Q: What does ML-r2SCAN+rVV10 give for bilayer NbCoSe4 (remark: this method failed a lab check)?
A: The interfacial work of separation is 0.357 J/m².

Task: estimate the ML-r2SCAN with HSE06 band edges result for an iron monovacancy in Zn3InFeO6 (R3m) (under the most favorable growth conditions for the defect) (remark: further charges may be stable).
Answer: formation energy with the Fermi level at midgap 4.20 eV